Output of a DFT surrogate for possibly hypothetical materials.

When the Pt_Sc + Sc_Pt antisite pair in Sc-Pt compound ScPt3 (space group No. 221) (charge: 0) is calculated with ML-DFT-r2SCAN, the energy to exchange two nearby atoms is 3.01 eV.
We ran ML-r2SCAN+rVV10 on the As_Sb + Sb_As antisite pair in ordered GaSb0.75As0.25 (space group No. 162) (charge: 0) and found that its energy to exchange two nearby atoms is -0.20 eV.
We ran ML-DFT-r2SCAN on the I_Tl + Tl_I antisite pair in SmScITl (space group No. 216) (charge: 0) and found that its energy to exchange two nearby atoms is 0.81 eV.
When the V–Cr antisite pair in V-Cr-Mn compound V3CrMn2 (space group No. 123) (charge: 0) is calculated with ML-DFT-r2SCAN, the energy to exchange two nearby atoms is 0.13 eV.
When the P_Ca + Ca_P antisite pair in calcium thorium phosphide Ca2Th4P5 (space group No. 164) (charge: 0) is calculated with ML-DFT-r2SCAN, the energy to exchange two nearby atoms is 4.92 eV.
We ran ML-DFT-r2SCAN on the Gd_Ru + Ru_Gd antisite pair in gadolinium ruthenium oxide Gd3RuO7 (space group No. 36) (charge: 0) and found that its energy to exchange two nearby atoms is 2.33 eV.
We ran ML-DFT-r2SCAN on the Mo_Ta + Ta_Mo antisite pair in Ti-Ta-Mo compound Ti3TaMo8 (space group No. 71) (charge: 0) and found that its energy to exchange two nearby atoms is -0.14 eV.
When the Pt_Na + Na_Pt antisite pair in Na-Ca-Pt compound NaCaPt4 (space group No. 216) (charge: 0) is calculated with ML-DFT-r2SCAN, the energy to exchange two nearby atoms is 2.11 eV.
We ran ML-DFT-r2SCAN on the Hg_Cu + Cu_Hg antisite pair in Cu-Hg-Zn compound Cu2HgZn2 (space group No. 139) (charge: 0) and found that its energy to exchange two nearby atoms is 0.45 eV.
When the Ta_Zr + Zr_Ta antisite pair in zirconium tantalum carbide Zr3Ta3C (space group No. 227) (charge: 0) is calculated with ML-DFT-r2SCAN, the energy to exchange two nearby atoms is 0.53 eV.
When the Se_Ca + Ca_Se antisite pair in calcium lutetium hafnium selenide CaLu2HfSe6 (space group No. 63) (charge: 0) is calculated with ML-r2SCAN+rVV10, the energy to exchange two nearby atoms is 4.31 eV.
We ran ML-DFT-r2SCAN on the Al_Cr + Cr_Al antisite pair in Al10Cr15BC3 (space group No. 193) (charge: 0) and found that its energy to exchange two nearby atoms is 0.90 eV.
We ran ML-DFT-r2SCAN on the Sn_Zn + Zn_Sn antisite pair in Ni-Zn-Sn compound NiZnSn (space group No. 216) (charge: 0) and found that its energy to exchange two nearby atoms is 0.63 eV.
When Li and Mg on each other's sites in LiMgVO4 (space group Pnma) (charge: 0) is calculated with ML-DFT-r2SCAN, the energy to exchange two nearby atoms is 0.94 eV.
When the Sc_La + La_Sc antisite pair in lanthanum scandium oxide (space group No. 42) (charge: 0) is calculated with ML-DFT-r2SCAN, the energy to exchange two nearby atoms is 2.53 eV.
We ran ML-DFT-r2SCAN on the Si_Ge + Ge_Si antisite pair in ordered Ge0.2Si0.8C (space group No. 186) (charge: 0) and found that its energy to exchange two nearby atoms is -0.21 eV.
When the Ra_N + N_Ra antisite pair in RaGe6N8 (space group No. 44) (charge: 0) is calculated with ML-DFT-r2SCAN, the energy to exchange two nearby atoms is 8.00 eV.
We ran ML-DFT-r2SCAN on the Nb_Hf + Hf_Nb antisite pair in hafnium niobium phosphide HfNb2P (space group No. 141) (charge: 0) and found that its energy to exchange two nearby atoms is 0.57 eV.
When the Pt_Co + Co_Pt antisite pair in Pt-Co compound Pt6Co5 (space group No. 11) (charge: 0) is calculated with ML-DFT-r2SCAN, the energy to exchange two nearby atoms is 0.15 eV.
We ran ML-r2SCAN+rVV10 on the Ca_Sr + Sr_Ca antisite pair in Sr-Ca-Mg-Bi compound SrCaMgBi2 (space group No. 36) (charge: 0) and found that its energy to exchange two nearby atoms is 0.40 eV.
We ran ML-DFT-r2SCAN on Ga and S on each other's sites in Y3Al3SGa2 (space group P-62m) (charge: 0) and found that its energy to exchange two nearby atoms is 1.07 eV.
We ran ML-r2SCAN+rVV10 on the Se_Ga + Ga_Se antisite pair in ordered GaGeSe0.5S0.5 (space group No. 160) (charge: 0) and found that its energy to exchange two nearby atoms is 3.35 eV.
We ran ML-DFT-r2SCAN on the Si_Ca + Ca_Si antisite pair in CaVSi2O6 (space group No. 15) (charge: 0) and found that its energy to exchange two nearby atoms is 5.84 eV.
We ran ML-DFT-r2SCAN on the F_O + O_F antisite pair in scandium oxide fluoride (space group No. 129) (charge: 0) and found that its energy to exchange two nearby atoms is 0.19 eV.